crystal, functional, work of separation without relaxation [J/m2]
monolayer zirconium nitride chloride in contact with Td-WTe2, ML-r²SCAN+rVV10, 0.2
monolayer tin diselenide in contact with rhodium (110), ML-r²SCAN+rVV10, 4.8
monolayer bismuth telluride in contact with bismuth (0001), ML-r²SCAN+rVV10, 0.3
monolayer h-BN in contact with nickel (100), ML-r²SCAN+rVV10, 0.8
monolayer zirconium trisulfide in contact with thallium (10-10), ML-r²SCAN+rVV10, 0.4
monolayer bismuth selenide in contact with molybdenum disilicide (110), ML-r²SCAN+rVV10, 1.2
monolayer zirconium trisulfide in contact with platinum ditelluride, ML-r²SCAN+rVV10, 0.3
monolayer germanium selenide in contact with silver (111), ML-r²SCAN+rVV10, 0.9
monolayer MoSi2N4 in contact with arsenic (01-12), ML-r²SCAN+rVV10, 0.3
monolayer bismuth oxyiodide in contact with zinc (0001), ML-r²SCAN+rVV10, 0.3
monolayer germanium selenide in contact with titanium diselenide, ML-r²SCAN+rVV10, 0.3
monolayer bismuth oxyiodide in contact with cobalt disilicide (110), ML-r²SCAN+rVV10, 0.3